# Properties predicted by machine learning for materials that may not exist (not first-principles results)

SnU₁₂Pu₃Rb₁₆S₃₂ [I4mm, No. 107] by ML-HSE → estimated band gap 0.29 eV
amorphous Ta67Mo33 oxide by ML-r2SCAN+rVV10 (remark: a learned potential made the glass) → Young's modulus 71 GPa
amorphous La60Si35Co5 oxide by ML-r2SCAN with HSE06's shift (remark: a learned potential made the glass; this method failed a lab check) → estimated Tauc gap 5.25 eV
Pd₂Ir₂CoGa₂Zr [I-4m2, No. 119] by ML-r²SCAN → bulk modulus 202 GPa
In₅As₃S₃ [Cm, No. 8], neutral S monovacancy (V_S), S-rich by ML-r2SCAN+rVV10 → formation energy 2.04 eV
SnThO₄ [I4₁/amd, No. 141] by ML-r²SCAN → electronic permittivity by r2SCAN 4.04
amorphous Hf₀.₆₅Al₀.₂₈Zr₀.₀₇Ox by ML-r2SCAN+rVV10 (remark: a learned potential made the glass) → Young's modulus 153 GPa
Ca₂BTiSi₂O₉F [P1, No. 1] by ML-r²SCAN → static dielectric constant 12.7
ruthenium [Fm-3m, No. 225], dilute Cu dopant by ML-r²SCAN → heat of solution from its element 0.77 eV
amorphous As54Ge15S31 by ML-r2SCAN+rVV10 (remark: a learned potential made the glass) → Young's modulus 25.0 GPa
Ga₂Pt₅Ba [Immm, No. 71] by ML-r²SCAN → plasma frequency 4.12 eV
P2/c ScNbO4(110) on Fm-3m GeTe(110) by ML-r2SCAN+rVV10 with HSE06 band edges → valence offset (film less substrate) -4.33 eV